Estimates, from a fitted model

For each compound: ML-estimated lattice parameter a [Å]; ML-estimated thermal conductivity [W/(m K)]; ML-estimated volume per atom [Å³]; ML-estimated shear modulus [GPa]
CGe (P63mc), 3.23, 443, 11.87, 162
Ti₀.₃As₀.₇B₂ (P6/mmm, #191), 4.53, 32.3, 10.54, 116
Nb0.75Ti0.25S2 (P-3m1), 3.74, 4.72, 19.11, 34.0
Cu₂CoK₂(SO)₂ (I4/mmm, #139), 4.20, 1.80, 17.99, 21.2
KZnAl3H12 (R3), 7.7, 2.87, 13.60, 9.1
MnCr₁.₈Al₀.₂O₄ (Fd3̄m, #227), 8.6, 7.1, 10.61, 73
Sr2GdSbS6 (Fm-3m), 9.4, 0.78, 24.6, 25.8
SnS₁.₃Se₀.₇ (P3̄m1, #164), 3.72, 3.87, 23.9, 20.6
LuAsAu (P63mc), 4.25, 2.10, 20.3, 40.7
Eu₄Ba₆S₉O₃₆ (R3c, #161), 8.1, 2.54, 13.73, 27.9
Nd3InFeSe7 (P63), 10.5, 0.82, 25.0, 24.1
LaMgIn (P6̄2m, #189), 7.8, 2.22, 28.3, 30.0
RhH₆CI₃N₃ (P6₃/m, #176), 9.4, 1.65, 17.76, 6.5
TlLa₂CoS₅ (I4/mcm, #140), 8.3, 0.95, 23.5, 27.6
K₃Ca₃NdP₄ (P6₃mc, #186), 8.0, 1.66, 28.8, 19.9
BaRu₂P₂ (I4/mmm, #139), 4.02, 18.7, 19.68, 54
HfPd₀.₉₉Rh₀.₀₁Ga (P6̄2c, #190), 7.5, 5.7, 16.96, 70
Ta₀.₇₃₆Zr₀.₁₈₄As (I4₁md, #109), 3.53, 7.0, 17.70, 90
SrMn₄Cu₃O₁₂ (Im3̄, #204), 7.2, 4.33, 9.62, 105
Nd₄MnSi₄ (P4₁2₁2, #92), 8.5, 2.05, 22.6, 47.8
Sr₃CoNbSe₇ (I4/mmm, #139), 10.2, 0.64, 25.5, 21.1
EuYGe₄N₇ (P6₃mc, #186), 6.27, 7.2, 13.06, 81
SrPrTeN (P4/nmm, #129), 4.33, 2.11, 26.0, 32.7
K₀.₀₅Na₀.₉₅O₂ (I4/mmm, #139), 4.93, 1.98, 14.07, 12.5